Surrogate-model predictions.

Formula	Space group	Functional	Predicted band gap [eV]
Zr3P2H	#227	ML-r²SCAN	0.00
TiReB3	Cmcm	ML-r²SCAN	0.00